Q: What does an ML model of a dielectric-dependent hybrid + SOC give for the junction between Ca0.5Sr0.5SnO3 and SrSnO3, strained to PbTiO3 (001) (remark: this method failed a lab check)?
A: The VBM of Sr0.5Ca0.5SnO3 relative to SrSnO3 is 0.0 eV.

Task: estimate the ML-PBEsol result for ScTi2C3 [#12].
Answer: shear modulus G 148 GPa

Q: What does ML-r2SCAN+rVV10 with HSE06 band edges give for orthorhombic RbO(013) deposited on cubic InP(100)?
A: The VBM of RbO relative to InP is 0.2 eV.

Task: estimate the ML-PBEsol result for Ti7Nb5Si21B3 [#6].
Answer: bulk modulus K 168 GPa

Task: estimate the ML-r2SCAN+rVV10 result for non-crystalline NbYAlON (22.5 at.% Nb, 7.3 at.% Y, 6.5 at.% Al, 36.9 at.% O and 26.7 at.% N) (remark: a learned potential made the glass).
Answer: energy of formation ΔE_f -2.4 eV/atom

Task: estimate the ML-r2SCAN+rVV10 with HSE06 band edges result for Im-3m Ta(110) on Fm-3m NaI(110), fit 4 (remark: this method failed a lab check).
Answer: Schottky barrier to the conduction band 1.0 eV

Q: What does ML-r2SCAN give for Ti alloyed with Pb (T = 400 K)?
A: The ΔG_seg at grain boundaries is -0.4 eV.

Task: estimate the ML-r2SCAN with hybrid band edges result for amorphous P0.8Hf0.2O2.4 on GaSb (remark: a learned potential made the glass; this method failed a lab check).
Answer: electron barrier height 3.9 eV

Task: estimate the ML-HSE06 result for Si3Sn2GeS4N4 [#2].
Answer: high-frequency dielectric constant 5.5

Q: What does ML-r2SCAN+rVV10 with HSE06 band edges give for A-type Nd2O3(01-11) deposited on orthorhombic Si2N2O(110) (remark: 4f levels left out)?
A: The VBM of Nd2O3 relative to Si2N2O is -0.4 eV.

Task: estimate the ML-r2SCAN+rVV10 result for Y5PtBi2 [Pnma].
Answer: shear modulus G 35 GPa

Q: What does ML-r2SCAN+rVV10 with HSE06 band edges give for F replacing S (FS) in InSiS3 [#12] (remark: further charges may be stable)?
A: The (0/+) CTL above the VBM is 1.7 eV.

Q: What does ML-r2SCAN give for Er2MgAu3Ti4 [#115]?
A: The Drude plasma frequency is 2.1 eV.

Q: What does ML-r2SCAN+rVV10 give for Cs2GeOSe2 [C2/m]?
A: The hole mass is 3.2 m_0.

Task: estimate the ML-r2SCAN+rVV10 result for amorphous Hf61Ga39 oxide (remark: a learned potential made the glass).
Answer: mass density (ρ) 8.0 g/cm³

Task: estimate the ML-r2SCAN and r2SCAN+rVV10 result for Ag4HfSe4 [#121].
Answer: total (electronic + ionic) dielectric constant 8